1. Hf2Zr2AgAuN4 [No. 139], N vacancy migration, path: the easiest: ML-r2SCAN on a learned potential's paths migration barrier Em 2.06 eV
2. Na2BeCl4 [No. 62]: ML-DFT-r2SCAN (remark: without LO-TO splitting) highest Γ-point phonon frequency 581 cm^-1
3. film of largely disordered Ba3Nb on amorphous Al2O3: ML-DFT-r2SCAN (remark: a learned potential made the glass; this method failed a lab check) eWF 3.13 eV
4. Rb2SrV2BiSe7 [No. 12], (101) surface plane: ML-r2SCAN+rVV10 E_vac − E_VBM 4.18 eV